Surrogate-model predictions

compound & space group & case & functional & result \\
\hline
CaF2 & Fm-3m & vacancy of Ca next to interstitial Co & ML-estimated HSE06 & binding energy of the complex ((V_Ca–Co_i)^{×} formed from V_Ca′′ + Co_i^{••}, positive means attraction) 3.09 eV \\
HfZrO4 & Pc, #7 & Si–Zn complex (Si_Zr–Zn_Zr), ordered mixed crystal & estimated HSE06 & binding energy of the complex ((Si_Zr–Zn_Zr)^{••} formed from Si_Zr^{•} + Zn_Zr^{•}, positive means attraction) 0.72 eV \\
4H-SiC & P63mc, #186 & F–O complex (F_C–O_C) & ML-predicted HSE06 & binding energy of the complex ((F_C–O_C)^{×} formed from F_C^{×} + O_C^{×}, positive means attraction) 1.57 eV \\
θ-Al2O3 & C2/m, #12 & N–Cu complex (N_O–Cu_i) & ML-estimated HSE06 & binding energy of the complex ((N_O–Cu_i)′′ formed from N_O′ + Cu_i′, positive means attraction) 0.16 eV \\